Properties predicted by machine learning for materials that may not exist (not first-principles results):

Compound; Space group; Method; Shear modulus μ [GPa]
tetragonal KAu4Ga6; #139; ML-DFT (r2SCAN); 14.6